Estimated by a model fitted to DFT

crystal & case & method & remark & result \\
\hline
α-quartz silica & Sr_Si–Li_i & ML-predicted HSE06 hybrid DFT & shallow levels aren't counted & transition level above valence band (+2/+1) 0.39 eV \\
baddeleyite-type hafnia & Na_Hf–V_O & ML-predicted HSE06 hybrid DFT & shallow levels aren't counted & transition level above valence band (-2/-3) 5.22 eV \\
alpha-aluminum oxide & Be_Al–V_Al & estimated HSE06 hybrid DFT & shallow levels aren't counted & transition level above valence band (0/-1) 1.48 eV \\